1. CdCu₂GeS₂Te₂ (Pmn2₁, orthorhombic), Hᵢ: ML-r²SCAN with HSE06 band edges (remark: further charges may be stable) (0/1-) thermodynamic transition level above the valence band edge 0.77 eV
2. Al₂BGaO₆ (Pnma, orthorhombic): ML-GW (G0W0@r²SCAN) estimated E_gap 7.96 eV
3. F₂N₄Sr₅Zr (P1̄, triclinic): ML-r²SCAN electron band mass 0.45 mₑ
4. melt-quenched amorphous Ba–Al–O (32.6 at.% Ba, 14 at.% Al and 53.5 at.% O): ML-r²SCAN with HSE06's shift (remark: a learned potential made the glass; this method failed a lab check) estimated Tauc gap 4.25 eV
5. NaFe₅O₈ (sodium iron oxide) (Cm, monoclinic), T = 300 K: ML-r²SCAN phonon thermal conductivity of the isotopically pure crystal 4.6 W/m·K
6. ScZrN (scandium zirconium nitride) (P6̄m2, hexagonal): ML-r²SCAN average linear thermal expansion coefficient at room temperature 6.7 ppm/°C
7. BaCu₉S₄ (barium copper sulfide) (I4/mcm, tetragonal), (312) surface plane: ML-RPBE ΔE_CO* (RPBE) -0.71 eV
8. AgZnGaTe₃ (silver zinc gallium telluride) (Cm, monoclinic), Ga_{Zn}: ML-r²SCAN+rVV10 with HSE06 band edges (remark: further charges may be stable) (1+/0) thermodynamic transition level above the valence band edge 0.95 eV
9. MgNi₆P₄ (magnesium nickel phosphide) (P6̄m2, hexagonal): ML-r²SCAN Drude plasma energy ħΩ_p 3.41 eV
10. melt-quenched amorphous Si–Ti–O (29 at.% Si, 4.3 at.% Ti and 66.7 at.% O): ML-r²SCAN (remark: a learned potential made the glass) energy of formation (E_form) -2.94 eV per atom
11. K₂Zn₂TiTe₅ (potassium zinc titanium telluride) (Cmc2₁, orthorhombic): ML-HSE06 estimated E_gap 0.80 eV
12. amorphous Ge36Ga13S51: ML-r²SCAN+D3 (remark: a learned potential made the glass) energy of formation (E_form) -0.30 eV per atom
13. AlCa₈Ga₂₆NbO₅Sr (I4mm, tetragonal): ML-r²SCAN estimated E_gap 0.00 eV
14. LiBr(100) deposited on AuBr(001), coincidence cell 2: ML-r²SCAN+rVV10 (remark: this method failed a lab check) work of separation per unit area 0.19 J m⁻²
15. I-42d CuAlTe2(001) on Fm-3m LaS(100): ML-r²SCAN+rVV10 (remark: this method failed a lab check) work of separation per unit area 1.12 J m⁻²
16. melt-quenched amorphous Lu–Ca–In–O–N (34.7 at.% Lu, 6.3 at.% Ca, 4.1 at.% In, 35.7 at.% O and 19.2 at.% N): ML-r²SCAN+rVV10 (remark: a learned potential made the glass) elastic modulus 108 GPa
17. B₆₃KN₈Zn₈ (Cc, monoclinic), zinc vacancy migration, ion charge: 2, path: the easiest: ML-HSE06 on a learned potential's paths barrier height for migration 0.98 eV
18. Al₃Mo₄O₂₄SbY₄ (P1, triclinic): ML-GW (G0W0@r²SCAN) estimated E_gap 3.93 eV
19. Ag(001) on Mo-ended MoB2(0001) (rhombohedral MoB2 structure): ML-r²SCAN+rVV10 (remark: this method failed a lab check) interface separation energy 3.03 J m⁻²
20. intermetallic BaZnIn₄ (Cmcm, orthorhombic): ML-r²SCAN ΔEf -0.34 eV per atom
21. monolayer SnO on RuO2(110): ML-r²SCAN+rVV10 with HSE06 band edges (remark: this method failed a lab check) Schottky barrier Φn 2.32 eV
22. Na(110) deposited on MgS(100): ML-r²SCAN+rVV10 (remark: this method failed a lab check) work of separation per unit area 0.30 J m⁻²
23. Ta₁₅C₁₃ (tantalum carbide) (C2/m, monoclinic): ML-PBEsol bulk modulus K 313 GPa
24. C10H11NO2 (P21/c): ML-r²SCAN and r²SCAN+rVV10 static dielectric constant κ 3.95